ML-r²SCAN+rVV10 gives MoSSe monolayer (S side down) contacted by hafnium ditelluride a unrelaxed work of separation of 0.26 J/m².